Machine-learning estimates, not calculations

- Hf5Si3 (0001) grown on Sn (101): ML-predicted r2SCAN+rVV10 work of separation 2.73 J m⁻²
- ZrB12 (111) grown on TiRe (100): ML-predicted r2SCAN+rVV10 work of separation 6.18 J m⁻²
- P63/mmc Ru(0001) on Pm-3m HfIr3(111): ML-predicted r2SCAN+rVV10 work of separation 6.13 J m⁻²
- Mg (0001) grown on K3OI (100): ML-predicted r2SCAN+rVV10 (remark: this method failed a lab check: work of separation) work of separation 1.01 J m⁻²
- PdTe2 (0001) grown on MgO (100): ML-predicted r2SCAN+rVV10 (remark: this method failed a lab check: work of separation) work of separation 0.41 J m⁻²
- P-3m1 Ta2C(0001) on Pm-3m LiTl(111): ML-predicted r2SCAN+rVV10 work of separation 2.5 J m⁻²
- Im-3m Ta(110) on Fm-3m Co2MnGa(110): ML-predicted r2SCAN+rVV10 work of separation 4.9 J m⁻²
- TaB2 (0001) grown on InNbO4 (010): ML-predicted r2SCAN+rVV10 (remark: this method failed a lab check: work of separation) work of separation 2.73 J m⁻²
- MoSi2 (001) grown on YZn (100): ML-predicted r2SCAN+rVV10 work of separation 3.68 J m⁻²
- Ho (0001) grown on NbBO4 (100): ML-predicted r2SCAN+rVV10 (remark: this method failed a lab check: work of separation) work of separation 3.19 J m⁻²
- Ti2AlC (0001) grown on B6As (01-12): ML-predicted r2SCAN+rVV10 (remark: this method failed a lab check: work of separation) work of separation 4.99 J m⁻²
- Mo2GaC (0001) grown on IrGe4 (10-10): ML-predicted r2SCAN+rVV10 work of separation 3.91 J m⁻²